Every entry in this file is a machine-learned estimate of what the listed functional would return, not a calculated or measured result. Some random noise has been added.

Here the pair binding strength (energy by which the neutral pair lies below its separate neutral constituents) for one N atom in an interstitial position and one Ti atom in place of a host Be atom side by side in BeO (P63mc) is given by ML-estimated HSE06 as 6.0 eV.
Within ML-estimated HSE06, the pair binding strength (energy by which the neutral pair lies below its separate neutral constituents) for the first-neighbour pair formed by a single Nb interstitial and the Se_O substitutional defect in β-Ga2O3 comes to about -1.1 eV.
The ML-estimated HSE06 functional places the neutral-pair binding energy (positive when the pair is more stable than its separate neutral parts) for one Fe atom in an interstitial position adjacent to S substituting for O in SnO2 at about 0.4 eV.
In this work, the pair binding energy for the 1NN complex of one vanadium atom adsorbed on the sheet with Y substituting for W in monolayer WS2 (remark: all defects neutral) at the ML-estimated HSE06 level is about 2.5 eV.
